Estimates from a network trained on simulations for known or invented materials:

Q: What does ML-r2SCAN give for Ba4Li18Y6Ta2Nb3Pd27 [Cmcm]?
A: The incompressibility is 58 GPa.

Task: estimate the ML-r2SCAN with hybrid band edges result for amorphous Nb0.6Ga0.4O2.1 on InAlAs2 (remark: a learned potential made the glass; this method failed a lab check).
Answer: ΔEc (Nb0.6Ga0.4O2.1 relative to InAlAs2) 0.67 eV

Q: What does ML-HSE06 give for TiCrZrS4 [P2/m]?
A: The estimated band gap is 0.00 eV.

Task: estimate the ML-r2SCAN+rVV10 with HSE06 band edges result for substitutional aluminum on the zinc site in CdZn4Te4Se [Imm2, No. 44] (remark: further charges may be stable).
Answer: transition level ε(0/+) measured from the VBM 2.00 eV

Q: What does ML-r2SCAN give for the (201) surface plane of Co6NiPt5 [P42/mnm, No. 136]?
A: The γ_surf is 2.02 J/m^2.

Q: What does ML-r2SCAN give for Lu8Hf6O23 [Fdd2, No. 43] (at T = 300 K)?
A: The κL (isotopically pure) is 4.4 W/m·K.

Q: What does ML-HSE06 give for amorphous Ta25.9Ti2.1Y2.1O65.7N4.2 (remark: a learned potential made the glass)?
A: The estimated E_gap (incl. tail states) is 4.01 eV.

Q: What does ML-r2SCAN and r2SCAN+rVV10 give for Ca3Zn3In4S12 [Cmc21, No. 36]?
A: The optical dielectric constant is 5.81.